Estimated by a model fitted to DFT

| crystal | functional | remark | work of separation [J/m²] |
|---|---|---|---|
| Pm-3m TiIr3(111)/Fd-3m HfMo2(111) junction | ML-r2SCAN+rVV10 | - | 5.91 |
| Fm-3m Co(111)/Pnma Ru2Si(001) junction | ML-r2SCAN+rVV10 | - | 3.97 |
| P6_3/mmc Ti(0001)/Pm-3m Ni3Si(100) junction | ML-r2SCAN+rVV10 | - | 5.82 |
| Fm-3m Yb(111) on R-3m CuRhO2(10-14) | ML-r2SCAN+rVV10 | this method failed a lab check: work of separation | 4.31 |
| R-3m RbLuSe2(0001)/Fm-3m Cs2ZrCl6(110) junction | ML-r2SCAN+rVV10 | - | 0.22 |
| C2/m Ga4GeO8(001)/I4/mmm Ba2ZnN2(001) junction | ML-r2SCAN+rVV10 | - | 1.09 |
| Im-3m Mo(110) on R-3m RbSmSe2(10-11) | ML-r2SCAN+rVV10 | this method failed a lab check: work of separation | 1.2 |
| Fd-3m YNi2(110)/R-3m PtTe(0001) junction | ML-r2SCAN+rVV10 | - | 2.17 |
| InTaO4(−111)–Cd(0001) interface | ML-r2SCAN+rVV10 | this method failed a lab check: a work of adhesion's change between two substrates | 0.59 |
| R-3m Ba3Nb2O8(0001) on P63/mmc K3Bi(0001) | ML-r2SCAN+rVV10 | - | 0.94 |
| R-3c AlF3(01-12)/Fm-3m NaH(100) junction | ML-r2SCAN+rVV10 | - | 0.38 |
| Fd-3m ZrW2(110)/I-42d ZnGeP2(110) junction | ML-r2SCAN+rVV10 | this method failed a lab check: work of separation | 4.06 |